# ML estimates for possibly hypothetical materials (not simulated directly)

Ir(111) bonded to Li2SiO3(100) by ML-r2SCAN+rVV10 with HSE06 band edges -> n-type Schottky barrier height 4.31 eV